Surrogate-model predictions

When the cubic MgPd(111)/β-Co(111) interface is calculated with ML-r2SCAN+rVV10, the work of separation is 2.79 J/m².